Approximate values from a learned model for possibly hypothetical materials:

With ML-r2SCAN, we obtain for a neutral C vacancy in GaTi3C2 (space group P63/mmc) (C-rich) a defect formation energy of 2.8 eV.

With ML-r2SCAN, we obtain for a neutral nitrogen vacancy defect (Va_N) in orthorhombic VKN2 (space group Pbca) (N-rich limit) a defect formation energy of 2.8 eV.

With ML-r2SCAN, we obtain for a neutral O vacancy in Ta2Al2SiSnO12 (space group P312) (O-rich) a defect formation energy of 4.9 eV.

With ML-r2SCAN, we obtain for a neutral oxygen vacancy defect (Vac_O) in tetragonal IrMn2O6 (space group P42/mnm) (O-rich limit) a defect formation energy of 3.2 eV.

With ML-r2SCAN, we obtain for a neutral oxygen vacancy defect (Vac_O) in monoclinic Ca2O4H2 (space group C2/m) (O-rich limit) a defect formation energy of 0.6 eV.

Calculations on a neutral B vacancy in Y2Ru5SiB2 (space group P4/mbm) (B-rich) with ML-r2SCAN yield a defect formation energy of 2.2 eV.

With ML-r2SCAN, we obtain for a neutral Rh vacancy in V2RhC (space group P63/mmc) (Rh-rich) a defect formation energy of 2.5 eV.

Calculations on a neutral indium vacancy defect (Vac_In) in trigonal In2Pd3Mn (space group P31m) (In-rich limit) with ML-r2SCAN yield a defect formation energy of 1.7 eV.

With ML-r2SCAN, we obtain for a neutral phosphorus vacancy defect (Vac_P) in tetragonal Cu7AgP8N16 (space group I-4) (P-rich limit) a defect formation energy of 4.7 eV.

Calculations on a neutral Ge vacancy in Ge3Si (space group P-4m2) (Ge-rich) with ML-r2SCAN yield a defect formation energy of 3.0 eV.

Calculations on a neutral sulfur vacancy defect (Vac_S) in orthorhombic Pu3Se2S (space group Immm) (S-rich limit) with ML-r2SCAN yield a defect formation energy of 4.9 eV.

Calculations on a neutral S vacancy in Li2PtS2 (space group I-42d) (S-rich) with ML-r2SCAN yield a defect formation energy of 2.8 eV.

Calculations on a neutral titanium vacancy defect (Vac_Ti) in trigonal Sn2Ti6C (space group P-3m1) (Ti-rich limit) with ML-r2SCAN yield a defect formation energy of 1.8 eV.

With ML-r2SCAN, we obtain for a neutral barium vacancy defect (Vac_Ba) in hexagonal BaPZn (space group P63/mmc) (Ba-rich limit) a defect formation energy of 2.3 eV.

With ML-r2SCAN, we obtain for a neutral palladium vacancy defect (Vac_Pd) in cubic Pd8Sm3Sb4 (space group Fm-3m) (Pd-rich limit) a defect formation energy of 0.5 eV.

With ML-r2SCAN, we obtain for a neutral copper vacancy defect (Vac_Cu) in tetragonal BeCuSe2 (space group I-42d) (Cu-rich limit) a defect formation energy of 1.5 eV.

Calculations on a neutral Ga vacancy in NiGa2O4 (space group Ima2) (Ga-rich) with ML-r2SCAN+U yield a defect formation energy of 7.3 eV.

With ML-r2SCAN, we obtain for a neutral oxygen vacancy defect (Vac_O) in orthorhombic Al4MgLiAs6O16 (space group C2221) (O-rich limit) a defect formation energy of 3.3 eV.

Calculations on a neutral oxygen vacancy defect (Vac_O) in tetragonal SbAlO4 (space group I41/a) (O-rich limit) with ML-HSE06 yield a defect formation energy of 3.0 eV.

Calculations on a neutral indium vacancy defect (Vac_In) in cubic Mo4InS8 (space group F-43m) (In-rich limit) with ML-r2SCAN yield a defect formation energy of 2.8 eV.

Calculations on a neutral selenium vacancy defect (Vac_Se) in trigonal Ta2BaSe6 (space group P-31m) (Se-rich limit) with ML-r2SCAN+rVV10 yield a defect formation energy of 2.9 eV.

Calculations on a neutral As vacancy in Pr2VO4(AsO4) (space group I-4m2) (As-rich) with ML-r2SCAN yield a defect formation energy of 9.6 eV.

With ML-r2SCAN, we obtain for a neutral sulfur vacancy defect (Vac_S) in monoclinic Sc5CS5 (space group C2/m) (S-rich limit) a defect formation energy of 4.5 eV.

Calculations on a neutral sulfur vacancy defect (Vac_S) in trigonal SnPt2S3 (space group P-3m1) (S-rich limit) with ML-HSE06+D3 yield a defect formation energy of 2.2 eV.

Calculations on a neutral lanthanum vacancy defect (Vac_La) in rhombohedral BiLa2B2C (space group R-3m) (La-rich limit) with ML-r2SCAN+rVV10 yield a defect formation energy of 3.8 eV.

Calculations on a neutral cobalt vacancy defect (Vac_Co) in monoclinic RhCoGe2 (space group P21/m) (Co-rich limit) with ML-r2SCAN yield a defect formation energy of 0.8 eV.

Calculations on a neutral gallium vacancy defect (Vac_Ga) in trigonal GaSbO4 (space group P3121) (Ga-rich limit) with ML-r2SCAN yield a defect formation energy of 9.8 eV.

With ML-r2SCAN, we obtain for a neutral ruthenium vacancy defect (Vac_Ru) in orthorhombic Zr3Ru4 (space group Pnma) (Ru-rich limit) a defect formation energy of 1.3 eV.

Calculations on a neutral cobalt vacancy defect (Vac_Co) in orthorhombic Cu3CoZr4 (space group Amm2) (Co-rich limit) with ML-r2SCAN yield a defect formation energy of 1.4 eV.

With ML-r2SCAN, we obtain for a neutral manganese vacancy defect (Vac_Mn) in hexagonal Sn6Fe6Mn (space group P6/mmm) (Mn-rich limit) a defect formation energy of 0.3 eV.

With ML-r2SCAN, we obtain for a neutral zirconium vacancy defect (Vac_Zr) in orthorhombic AuZr2O (space group Cmcm) (Zr-rich limit) a defect formation energy of 2.0 eV.

Calculations on a neutral tin vacancy defect (Vac_Sn) in cubic CrSn (space group Pm-3m) (Sn-rich limit) with ML-r2SCAN yield a defect formation energy of 0.2 eV.